These calculated values have been blurred a little, so none is exact

formula & symmetry & case & functional & remark & result \\
\hline
hexagonal La2O3 & - & (F(O) + Y(La)) complex & approximate hybrid DFT (HSE06) & - & association energy for (F(O)–Y(La))′ formed from F(O)′ + Y(La)^× (> 0 is attractive) -0.06 eV \\
4H-SiC & P63mc & S on C's site next to S on C's site & approximate hybrid DFT (HSE06) & S_C–S_C(+4) may not be converged & association energy for (S(C)–S(C))^•••• formed from S(C)^•• + S(C)^•• (> 0 is attractive) -1.65 eV \\